Estimates for ideal, clean interfaces

1. Pm-3m PrB6(111) on P6/mmm AlB2(0001): ML-estimated r2SCAN+rVV10 interface separation energy 2.46 J/m²
2. CaAg (001) deposited on Ag2F (10-10): ML-estimated r2SCAN+rVV10 interface separation energy 3.08 J/m²
3. NbC (001) (rock salt structure)–TiAl (101) interface: ML-estimated r2SCAN+rVV10 (remark: this method has passed no lab check, and failed one on pairs that react) work of interfacial separation per unit area 2.8 J/m²
4. TiSi2 (001) (C49 structure)–Mo (110) interface: ML-estimated r2SCAN+rVV10 (remark: this method has passed no lab check, and failed one on pairs that react) work of interfacial separation per unit area 4.07 J/m²
5. P42/mnm MgSb2O6(001) on Fm-3m CaF2(111): ML-estimated r2SCAN+rVV10 interface separation energy 1.01 J/m²
6. HfB12 (110) deposited on Na (110): ML-estimated r2SCAN+rVV10 interface separation energy 1.93 J/m²
7. Cu3AsS4 (010) deposited on GaGeTe (0001): ML-estimated r2SCAN+rVV10 interface separation energy 0.29 J/m²
8. ZrN (100) deposited on NdHg (110): ML-estimated r2SCAN+rVV10 interface separation energy 1.75 J/m²
9. TaC (100) deposited on Bi3Se4 (0001): ML-estimated r2SCAN+rVV10 interface separation energy 1.27 J/m²
10. hexagonal Co (0001) deposited on AlO2H (100): ML-estimated r2SCAN+rVV10 (remark: this method failed a lab check: work of separation) interface separation energy 0.52 J/m²
11. Rb2SnCl6 (100) deposited on Ca3SnO (110): ML-estimated r2SCAN+rVV10 interface separation energy 1.48 J/m²
12. Fm-3m NaI(100) on P4mm BaTiO3(100): ML-estimated r2SCAN+rVV10 interface separation energy 0.35 J/m²
13. MgH2 (101) deposited on GeS (100): ML-estimated r2SCAN+rVV10 interface separation energy 0.35 J/m²
14. VTc (100) deposited on CdTe (100): ML-estimated r2SCAN+rVV10 (remark: this method failed a lab check: work of separation) interface separation energy 2.34 J/m²
15. Pnma NiGe(101) on P63/mmc Pt2Si3(0001): ML-estimated r2SCAN+rVV10 interface separation energy 2.61 J/m²
16. P4/nmm TaMoN(001) on P-3m1 CaO2H2(0001): ML-estimated r2SCAN+rVV10 (remark: this method failed a lab check: work of separation) interface separation energy 0.57 J/m²